Al6Ge3Pd6Se20(021) surface [#36], from the bulk band edges by ML-HSE06 => electron affinity 4.67 eV
CuNbO2(SeO3)2(010) surface [#64], from the bulk band edges by ML-r2SCAN => electron affinity 5.27 eV